Surrogate-model predictions

formula & case & theory & E_bind ((W_Hf-V_Hf)′′′ formed from W_Hf• + V_Hf′′′′, positive = bound) [eV] \\
\hline
ferroelectric orthorhombic hafnium oxide & W–vacancy defect pair (W_Hf–V_Hf) & estimated HSE06 & 1.13 \\